Estimates for ideal, clean interfaces

Task: estimate the surrogate r2SCAN+rVV10 result for a rhombohedral CuAlO2(01-12)/α-Ge3N4(10-10) junction.
Answer: W_sep 1.39 J/m^2

Task: estimate the surrogate r2SCAN+rVV10 result for a cubic TiW(110) [bcc (110)]/orthorhombic ScGe(111) junction.
Answer: W_sep 3.74 J/m^2

Q: What does surrogate r2SCAN+rVV10 give for a hexagonal NbN(10-10)/orthorhombic Mo2C(101) junction?
A: The W_sep is 3.47 J/m^2.

Task: estimate the surrogate r2SCAN+rVV10 result for a rutile-type RuO2(100)/tetragonal TiGa3(001) junction.
Answer: W_sep 3.76 J/m^2

Q: What does surrogate r2SCAN+rVV10 give for a tetragonal CoSn2(100)/hexagonal LaZn5(0001) junction?
A: The W_sep is 1.96 J/m^2.

Task: estimate the surrogate r2SCAN+rVV10 result for Ti(0001) bonded to PbWO4(101) (scheelite type) (remark: this method failed a lab check: a work of adhesion's change between two substrates).
Answer: W_sep 2.35 J/m^2

Q: What does surrogate r2SCAN+rVV10 give for Fd-3m LuRh2(100) on P4/nmm ZrSiS(001)?
A: The W_sep is 1.94 J/m^2.

Q: What does surrogate r2SCAN+rVV10 give for a cubic RuAl(110)/rhombohedral Ca2AsI(0001) junction (remark: this method failed a lab check: work of separation)?
A: The W_sep is 0.57 J/m^2.

Task: estimate the surrogate r2SCAN+rVV10 result for a cubic AuZn(100)/cubic GaN(100) junction (remark: this method failed a lab check: work of separation).
Answer: W_sep 3.28 J/m^2

Task: estimate the surrogate r2SCAN+rVV10 result for a cubic TiW(100) [bcc (100)]/cubic CoSi(111) junction.
Answer: W_sep 4.76 J/m^2

Q: What does surrogate r2SCAN+rVV10 give for C2/c CaAl4O7(110) on P63/mmc InSe(0001)?
A: The W_sep is 0.44 J/m^2.

Q: What does surrogate r2SCAN+rVV10 give for a MgCu2-type HfMo2(110)/3C-Ag(111) junction?
A: The W_sep is 2.98 J/m^2.

Q: What does surrogate r2SCAN+rVV10 give for a tetragonal MoSi2(001)/orthorhombic Ag2BaSnSe4(001) junction (remark: this method failed a lab check: work of separation)?
A: The W_sep is 1.08 J/m^2.

Q: What does surrogate r2SCAN+rVV10 give for an orthorhombic SrZrO3(010)/cubic perovskite KMgH3(100) junction?
A: The W_sep is 0.9 J/m^2.

Task: estimate the surrogate r2SCAN+rVV10 result for a hexagonal CuS(0001)/cubic BaF2(111) junction (remark: this method failed a lab check: work of separation).
Answer: W_sep 0.46 J/m^2

Task: estimate the surrogate r2SCAN+rVV10 result for a tetragonal MoSi2(101)/rhombohedral MgCN2(11-20) junction (remark: this method failed a lab check: work of separation).
Answer: W_sep 0.72 J/m^2

Task: estimate the surrogate r2SCAN+rVV10 result for Re(0001) bonded to HfN(001) (rock salt type) (remark: this method has passed no lab check, and failed one on pairs that react).
Answer: W_sep 3.49 J/m^2

Q: What does surrogate r2SCAN+rVV10 give for a body-centered cubic Na(100)/hexagonal Nb2AlC(0001) junction?
A: The W_sep is 1.3 J/m^2.

Q: What does surrogate r2SCAN+rVV10 give for a hexagonal Re(10-10)/tetragonal Sr2TiO4(001) junction (remark: this method failed a lab check: work of separation)?
A: The W_sep is 1.34 J/m^2.

Task: estimate the surrogate r2SCAN+rVV10 result for a tetragonal Mo3B2(201)/orthorhombic Cu2GeTe3(010) junction.
Answer: W_sep 2.23 J/m^2

Q: What does surrogate r2SCAN+rVV10 give for Sb(0001) on Ta-ended Ta2AlC(0001) (211 MAX structure) (remark: this method has passed no lab check, and failed one on pairs that react)?
A: The W_sep is 1.98 J/m^2.

Task: estimate the surrogate r2SCAN+rVV10 result for Fm-3m CeO2(111) on C2/c Bi2Ti4O11(201).
Answer: W_sep 1.06 J/m^2

Q: What does surrogate r2SCAN+rVV10 give for P63/mmc Ti2AlC(0001) on Fm-3m CaF2(111) (remark: this method failed a lab check: work of separation)?
A: The W_sep is 0.87 J/m^2.

Q: What does surrogate r2SCAN+rVV10 give for a tetragonal WSi2(001)/InSe(0001) [P-6m2] junction (remark: this method failed a lab check: work of separation)?
A: The W_sep is 0.42 J/m^2.